Cs3Li2Ag3Ti4O12 in C2/m | ML-r2SCAN+U | static dielectric constant 14.8
LiMnSnO4 in Imma | ML-r2SCAN+U and HSE06 | static dielectric constant 10.3
Rb$_{2}$Mo$_{3}$O$_{9}$(RuO$_{3}$) in #173 | ML-r²SCAN | static dielectric constant 12.0
Na$_{2}$P$_{2}$Se$_{6}$ in #2 | ML-r²SCAN | static dielectric constant 8.6